Output of a DFT surrogate for materials that may not exist (not calculations).

[ML-r2SCAN+rVV10] Ba3Fe4Cr4 (space group Pm-3m): plasma frequency ω_p = 1.90 eV
[ML-r2SCAN] ScAlSiAu (space group P4/nmm): plasma frequency ω_p = 4.53 eV
[ML-r2SCAN] ordered Zr4Al0.5In0.5Cu (space group P2_1/m): plasma frequency ω_p = 2.18 eV
[ML-r2SCAN] LaY4S6 (space group Cmcm): plasma frequency ω_p = 3.02 eV
[ML-r2SCAN] Ra6La2O (space group P2_1/c): plasma frequency ω_p = 1.12 eV
[ML-r2SCAN] La2Zr3Fe4B10N6 (space group I4/mmm): plasma frequency ω_p = 2.48 eV
[ML-r2SCAN] Ba2Ru7B8 (space group P42/m): plasma frequency ω_p = 1.93 eV
[ML-r2SCAN+rVV10] La7IrPtSe3S (space group Cm): plasma frequency ω_p = 2.01 eV
[ML-r2SCAN] Hf35In8Bi21As8 (space group Cm): plasma frequency ω_p = 1.89 eV
[ML-r2SCAN] La2PdNi2 (space group C2/m): plasma frequency ω_p = 2.78 eV
[ML-r2SCAN] LaYSc4 (space group Cmcm): plasma frequency ω_p = 2.13 eV
[ML-r2SCAN+rVV10] Nd4AsPt2S (space group P-4m2): plasma frequency ω_p = 2.97 eV
[ML-r2SCAN+rVV10] Y6AsTe5 (space group C2/m): plasma frequency ω_p = 3.20 eV
[ML-r2SCAN] Sr3Rh2Sn4 (space group I4/mcm): plasma frequency ω_p = 2.49 eV
[ML-r2SCAN] SmMnCr2B2C2 (space group C222): plasma frequency ω_p = 2.11 eV
[ML-r2SCAN] Sr2NiB10 (space group Pbam): plasma frequency ω_p = 1.69 eV
[ML-r2SCAN] Sc3MgC (space group P2_1/m): plasma frequency ω_p = 1.83 eV
[ML-r2SCAN] MoPd3Pt3 (space group Imm2): plasma frequency ω_p = 4.08 eV
[ML-r2SCAN] HfMg16NbGa2Ag4 (space group Pmmn): plasma frequency ω_p = 3.16 eV
[ML-r2SCAN] Ti3Si3Ni2B2Pd5 (space group R3): plasma frequency ω_p = 2.03 eV
[ML-r2SCAN] Th4CoAg3 (space group P4/mmm): plasma frequency ω_p = 3.98 eV
[ML-r2SCAN] Ca3CoZn3 (space group C2/m): plasma frequency ω_p = 2.49 eV
[ML-r2SCAN] Zn2Sn (space group Fm-3m): plasma frequency ω_p = 8.10 eV
[ML-r2SCAN] Ba4Y2Mg3Sc4Ru2 (space group I-4m2): plasma frequency ω_p = 1.81 eV
[ML-r2SCAN] Fe5Cu6Pt (space group Cmmm): plasma frequency ω_p = 5.30 eV
[ML-r2SCAN] Co2ZrSi (space group Fm-3m): plasma frequency ω_p = 3.26 eV
[ML-r2SCAN] Ti6PdS2 (space group P-62m): plasma frequency ω_p = 2.77 eV
[ML-r2SCAN] ScBC (space group P-6m2): plasma frequency ω_p = 3.16 eV
[ML-r2SCAN] Ba10Zn4RhAu (space group P-42m): plasma frequency ω_p = 1.73 eV
[ML-r2SCAN+rVV10] La6Y9O20 (space group P-3m1): plasma frequency ω_p = 1.90 eV
[ML-r2SCAN] Lu2Ni2Zn (space group Immm): plasma frequency ω_p = 4.34 eV
[ML-r2SCAN] Fe11BiB2Se2S4 (space group P2): plasma frequency ω_p = 1.25 eV